Al (111) on a ZrO₂ (210) (polar orthorhombic hafnia structure) substrate / ML-r²SCAN+rVV10 (remark: this method failed a lab check) / interfacial cleavage energy: 1.2 J m-2
Al0.375Ga0.625N/In0.1875Al0.625Ga0.1875N on GaN(0001) / ML-HSE06 with spin–orbit coupling (remark: this method failed a lab check) / valence band offset ΔEv (positive if lower in In₀.₁₈₇₅Al₀.₆₂₅Ga₀.₁₈₇₅N): 0.0 eV
junction between CdSe₀.₀₆₂₅Te₀.₉₃₇₅ and MgSe₀.₂₅Te₀.₇₅, strained to CdTe (110) / ML-HSE06 with spin–orbit coupling (remark: this method failed a lab check) / valence band offset ΔEv (positive if lower in MgSe₀.₂₅Te₀.₇₅): 0.7 eV
rhombohedral Co-Pd compound Co₁₇Pd₂ [#166] / ML-r²SCAN / predicted VBM–CBM gap: 0.0 eV
TiN (001) on a Sc-terminated ScB₂ (0001) (aluminium diboride structure) substrate / ML-r²SCAN+rVV10 (remark: this method failed a lab check) / interfacial cleavage energy: 2.3 J m-2
NdHg (110) [Pm-3m] with an In (101) [I4/mmm] overlayer / ML-r²SCAN+rVV10 (remark: this method failed a lab check) / work of separation (WoS): 1.6 J m-2
triclinic C₁₅H₁₃NO₄ [#2] / ML-r²SCAN+rVV10 / formation energy per atom: -0.2 eV/atom
monoclinic NaAs₄N₇ [#15] / ML-r²SCAN / ε(0): 10